Estimates from a network trained on simulations for possibly hypothetical materials.

Formula & Space group & Functional & Density [g/cm³] \\
\hline
As$_{3}$IrO$_{9}$ & #2 & ML-HSE06 & 5.0 \\